Surrogate-model predictions for real and hypothetical materials

Calculations on single-layer hafnium diselenide/aluminum(111) with ML-r2SCAN+rVV10 yield a rigid work of separation of 0.49 J/m2. With ML-DFT-r2SCAN, we obtain for ZrScCr$_{6}$Pd$_{15}$Au (Pmm2, No. 25) an E$_{form}$ of -0.38 eV/atom. Calculations on the (100) surface of Mg2SiSe4 (Pnma) with ML-DFT-r2SCAN yield an ionization potential of 6.35 eV. Calculations on SrAu$_{4}$Mg$_{8}$Si (P4mm, No. 99) with ML-DFT-r2SCAN yield a modulus of rigidity of 25.9 GPa. With ML-HSE06 with spin–orbit coupling, we obtain for In0.6875Ga0.3125As/In0.875Al0.125As0.375P0.625 on InP(001) (remark: this method failed a lab check) a CBO (In$_{0.875}$Al$_{0.125}$As$_{0.375}$P$_{0.625}$ relative to In$_{0.6875}$Ga$_{0.3125}$As) of 0.40 eV. With ML-DFT-r2SCAN, we obtain for Nb$_{2}$O$_{3}$ (C2/c, No. 15) (remark: without LO-TO splitting) a maximum zone-center phonon frequency (no LO-TO splitting) of 664 cm-1. Calculations on Fm-3m Pd(100) on P42/nmc HfO2(101) with ML-r2SCAN+rVV10 with HSE06 band edges (remark: this method failed a lab check) yield an E$_{c}$ − E$_{F}$ at the interface of 3.06 eV. Calculations on MnAl$_{2}$W$_{2}$N$_{6}$ (P2$_{1}$2$_{1}$2, No. 18) with ML-DFT-r2SCAN yield an electron effective mass m* of 1.23 mₑ.